## CuSc2InS4 in Cmcm, S vacancy
ML-hybrid DFT (HSE06) results
remark: further charges may be stable
(+/0) CTL above the VBM: 0.79 eV

## Tm2GeTe4 in Pc
ML-r2SCAN+rVV10 results
formation energy from the elements: -1.14 eV/atom

## melt-quenched amorphous 71.8ZrO2·15.4B2O3·12.8Y2O3
ML-r2SCAN+rVV10 results
remark: a learned potential made the glass
density (d): 4.87 g cm⁻³

## VAgGa2 intermetallic in P4/mmm
ML-DFT (r2SCAN) results
ωp: 3.54 eV

## zinc rhodium silicide (ZnRh3Si7) in Cc
ML-DFT (r2SCAN) results
modulus of rigidity (G): 80 GPa

## Zr5Te4 on GaAs(001)
ML-DFT (r2SCAN) results
specific interfacial energy: 0.19 J/m2

## Ti5Ga2Si2Ni6S8 in Cmmm
ML-DFT (r2SCAN) results
compression modulus: 108 GPa

## a-Fe77B23 (2.630 g/cc)
ML-r2SCAN+rVV10 results
remark: a learned potential made the glass
E-modulus: 260 GPa